Surrogate-model predictions

ML-estimated HSE06 predicts that a vacancy on the Zn site beside C substituting for Te in zinc-blende ZnTe has a binding energy for C_Te(-2) + v_Zn(-1) → C_Te–v_Zn(-3) of -0.57 eV.